Crystal	Symmetry	Theory	Polaron-renormalized hole effective mass [mₑ]
Bi3Lu5O12	P43212	ML-r2SCAN	8
MgSrBaSO$_{6}$	F-43m, no. 216	ML-r2SCAN	6
CdCa$_{2}$Te$_{3}$	P-3, no. 147	ML-r2SCAN+rVV10 and r2SCAN	0.7
Zn$_{6}$ZrSe$_{6}$O$_{2}$	P-43m, no. 215	ML-r2SCAN	1.2